Machine-learning estimates for materials that may not exist (not simulated directly).

ML-GGA-PBEsol run on Cr₂HInN₂ (space group P3̄m1) finished: E = 242 GPa